The numbers that follow are not calculations or measurements: all are machine-learned estimates of what the specified method would give. Some random noise has been added.

[ML-HSE] The binding energy of the complex for neutral pair from neutral constituents (isolated defects minus complex) for the Al_{Ge}-Cr_{Ge} associate in zinc-blende SiGe (an ordered alloy) is 0.3 eV.
The work of separation (relaxed separated slabs minus the joined interface, per unit area, with the impurity on its preferred side) for an overlayer of Ga(010) on FeB-type TiSi(001) with N impurities at 7.6e14 cm⁻² at the buried interface (remark: this method has passed no lab check, and failed one on pairs that react), according to ML-r²SCAN+rVV10, is about 1.37 J/m^2.
The table lists the ML-HSE binding energy (positive if they attract) (between neutral defects) for the C_O–Zr_Al center in alpha-Al2O3 (R-3c) as 4.7 eV.
The ML-r²SCAN result for the segregation energy (dopant energy at the best interface site minus that inside the semiconductor) of the Zr_i defect placed at the Sc3Si5-on-SiGe(110) interface (remark: an idealized interface) is -2.43 eV.
Result for interstitial Cl next to interstitial Mo in diamond cubic Si (Fd-3m), ML-HSE level, binding energy (positive if they attract) (between neutral defects): -0.10 eV.
Next is the Au(111)/C40-type VSi2(0001) boundary decorated with 0.43 ML of Cl (remark: this method has passed no lab check, and failed one on pairs that react), where ML-r²SCAN+rVV10 puts the relaxed work of separation (impurity left on the energetically preferred surface) at about 0.5 J/m^2.
ML-HSE | diamond cubic Si (Fd-3m) containing the N_i defect attached to a cluster of four Ga substituted next to a vacancy (remark: all defects neutral) | interstitial trapping energy | about 3.8 eV
Question: For diamond-cubic germanium (Fd3̄m, no. 227) containing the Pd interstitial attached to the vacancy-centred As4V cluster (remark: all defects neutral), what is the interstitial-to-cluster binding energy in ML-HSE? Answer: about 1.7 eV.
Going by ML-r²SCAN, the energy of segregation (dopant at the optimal interface site minus dopant in the semiconductor) for the Pd_i defect at the interface between YB12 (relaxed from COD 2310102) and Si(110) (remark: an idealized interface) should be -1.0 eV.
This section concerns the Rh2Sb (relaxed from COD 7222905)/Si(110) heterointerface hosting an extra Pt atom between lattice sites (remark: an idealized interface), whose segregation energy per dopant atom in ML-r²SCAN is -1.78 eV.
ML-HSE puts the binding energy for neutral defects (> 0 is attractive) for the Te-Cr pair (Te_S–Cr_i) in 2H-MoS2 (P63/mmc) at -0.3 eV.
The ML-r²SCAN+rVV10 number for the film-substrate work of separation (including relaxation, with the impurity remaining on the surface where it is more stable) of TaN(110) (rock salt type) coated with In(101), with 0.45 ML of Mn at the boundary (remark: this method has passed no lab check, and failed one on pairs that react) is 2.76 J/m^2.
In ML-HSE, the binding energy of the complex for neutral pair from neutral constituents (> 0 is attractive) associated with H on O's site next to P on O's site in bixbyite In2O3 (Ia-3) is -0.3 eV.
The table lists the ML-HSE binding energy (positive if they attract) (between neutral defects) for a complex of a cobalt dopant on a silicon site and a palladium interstitial in sinoite (Si<sub>2</sub>N<sub>2</sub>O) as 5.1 eV.
System: a monovacancy with two In and two S substituted in its first shell in diamond cubic Si; functional: ML-HSE; total association energy (energy released when the vacancy and all dopants come together, all species neutral): 8.17 eV.
